ML estimates for possibly hypothetical materials (not first-principles results):

According to ML-r2SCAN meta-GGA, a PbSn gate on Al2O3 (remark: a learned potential made the glass) has a work of adhesion Wad for rigid separation of 0.31 J/m^2.